## Sr2Si in Fm-3m, Si vacancy
ML-HSE06 results
remark: further charges may be stable
(+1/0) donor level above the valence band: 0.90 eV

## CdCs4Te3 in P213, cesium-on-cadmium antisite
ML-DD-RSH-CAM results
remark: further charges may be stable
(+1/0) donor level above the valence band: 1.10 eV